ML-r2SCAN with HSE06 band edges gives Si(110) contacted by ZrCr2, with Ga segregation (remark: this method failed a lab check) a Φ_Bn of 0.41 eV.
ML-r2SCAN with HSE06 band edges gives InAlP2(001) contacted by HfAl3 (remark: this method failed a lab check) a Φ_Bn of 0.92 eV.
ML-r2SCAN with HSE06 band edges gives YGe on AlN(000-1) (remark: this method failed a lab check) a Φ_Bn of 2.57 eV.
ML-r2SCAN with HSE06 band edges predicts that ZnO(000-1) contacted by Zr2Ga (remark: this method failed a lab check) has a Φ_Bn of -0.01 eV.
ML-r2SCAN with HSE06 band edges gives CdZnTe2(110) contacted by PtTe (remark: this method failed a lab check) a Φ_Bn of 0.95 eV.
ML-r2SCAN with HSE06 band edges predicts that InGaP2(110) contacted by NiAs2 (remark: this method failed a lab check) has a Φ_Bn of 0.94 eV.
ML-r2SCAN with HSE06 band edges predicts that HfAl3 on α-Ga2O3(0001) (remark: this method failed a lab check) has a Φ_Bn of -0.06 eV.
ML-r2SCAN with HSE06 band edges gives 4H-SiC(000-1) contacted by Zr5Si3 (remark: this method failed a lab check) a Φ_Bn of 1.17 eV.
ML-r2SCAN with HSE06 band edges gives 4H-SiC(000-1) contacted by TaSi2 (remark: this method failed a lab check) a Φ_Bn of 1.40 eV.
ML-r2SCAN with HSE06 band edges predicts that CaAl2 on AlN(10-10) (remark: this method failed a lab check) has a Φ_Bn of 2.42 eV.
ML-r2SCAN with HSE06 band edges predicts that H-terminated diamond(110) contacted by TaC (remark: this method failed a lab check) has a Φ_Bn of 4.87 eV.
ML-r2SCAN with HSE06 band edges predicts that Er3Si5 on β-Ga2O3(001) (remark: this method failed a lab check; 4f levels left out) has a Φ_Bn of -0.16 eV.